Machine-learning estimates, not calculations

* Si2N2O (disilicon dinitride oxide) in Cmc21, pair made of an oxygen vacancy and a substitutional germanium impurity at the silicon site (V_{O}–Ge_{Si}): ML-predicted hybrid DFT (HSE06) (remark: shallow levels aren't counted) E(0/2−) - E_VBM 5.04 eV
* Al2O3 (aluminum(III) oxide) in R-3c, silver interstitial migration, corundum, neutral charge state: estimated DFT (r2SCAN) migration barrier 1.33 eV
* GeO2 (germanium(IV) oxide) in P42/mnm, nitrogen interstitial migration, rutile, 3+ charge state: ML-predicted hybrid DFT (HSE06) migration barrier 1.15 eV
* wurtzite ZnO in P63mc, Cl on O's site next to interstitial Cr: ML-predicted hybrid DFT (HSE06) (remark: shallow levels aren't counted) E(4+/3+) - E_VBM 0.15 eV
* quartz (silicon(IV) oxide) in P3221, pair made of a hydrogen interstitial defect and a substitutional aluminum impurity at the silicon site (H_{i}–Al_{Si}): surrogate hybrid DFT (HSE06) binding energy (positive if bound) for Al_{Si}[0] + H_{i}[+] ⇌ (Al_{Si}–H_{i})[+] 0.51 eV
* ordered Hf0.5Zr0.5O2 in Pc, pair made of a substitutional silicon impurity at the oxygen site and a substitutional lutetium impurity at the zirconium site (Si_{O}–Lu_{Zr}), an ordered alloy: ML-predicted hybrid DFT (HSE06) (remark: shallow levels aren't counted) E(3+/+) - E_VBM 2.96 eV
* cubic yttrium sesquioxide in Ia-3, pair made of a substitutional strontium impurity at the yttrium site and a substitutional fluorine impurity at the oxygen site (Sr_{Y}–F_{O}): surrogate hybrid DFT (HSE06) (remark: shallow levels aren't counted) E(+/0) - E_VBM 0.32 eV
* h-BN in P63/mmc, C on N's site next to Mg on B's site: surrogate hybrid DFT (HSE06) binding energy (positive if bound) for neutral pair from neutral constituents 1.25 eV
* monoclinic gallium sesquioxide, pair made of a carbon interstitial defect and a substitutional indium impurity at the gallium site (C_{i}–In_{Ga}): ML-predicted hybrid DFT (HSE06) (remark: shallow levels aren't counted) E(+/0) - E_VBM 3.25 eV
* CuAu-I ordered In0.5Ga0.5As, pair made of a substitutional zinc impurity at the gallium site and a substitutional titanium impurity at the indium site (Zn_{Ga}–Ti_{In}), an ordered alloy: ML-predicted hybrid DFT (HSE06) binding energy (positive if bound) for Ti_{In}[+] + Zn_{Ga}[−] ⇌ (Ti_{In}–Zn_{Ga})[0] 0.29 eV
* InGaZnO4 in P2/m, P migration by the interstitial mechanism, ordered crystalline, charge -1: ML-estimated DFT (r2SCAN) migration barrier 0.98 eV
* HfO2 in P21/c, vanadium migration by the interstitial mechanism, monoclinic, charge +5: surrogate hybrid DFT (HSE06) migration barrier 2.14 eV
* Si3N4 (trisilicon tetranitride) in P63/m, magnesium interstitial migration, β-phase, neutral charge state: ML-DFT (r2SCAN) migration barrier 0.36 eV
* diamond cubic elemental silicon in Fd-3m, pair made of a substitutional sulfur dopant and a substitutional palladium dopant (S_{Si}–Pd_{Si}): estimated hybrid DFT (HSE06) (remark: shallow levels aren't counted) E(2+/+) - E_VBM 0.24 eV
* 2H-tungsten(IV) selenide, pair made of a substitutional antimony impurity at the tungsten site and a substitutional gallium impurity at the tungsten site (Sb_{W}–Ga_{W}): ML-hybrid DFT (HSE06) (remark: shallow levels aren't counted) E(0/−) - E_VBM 0.44 eV
* anatase (titanium(IV) oxide), pair made of a nickel interstitial defect and a chromium interstitial defect (Ni_{i}–Cr_{i}): estimated hybrid DFT (HSE06) (remark: shallow levels aren't counted) E(+/0) - E_VBM 3.47 eV